Approximate values from a learned model for possibly hypothetical materials (not calculations):

Formula & Symmetry & Method & Remark & Result \\
\hline
Rb2TlCrBr6 & Fm-3m & ML-hybrid DFT (HSE06) & - & predicted band-gap energy 2.43 eV \\
amorphous Ag62Si38 oxide & - & ML-r2SCAN+rVV10 & a learned potential made the glass & mass per unit volume 5.26 g/cm³ \\
CaSn on amorphous ZrO2 & - & ML-DFT (r2SCAN) & a learned potential made the glass & work per unit area to separate the interface without relaxation 2.31 J/m2 \\
Pnma PtSi(011) on Cmcm CaTi2O4(001) & - & ML-r2SCAN+rVV10 & this method failed a lab check & W_sep 1.96 J/m2 \\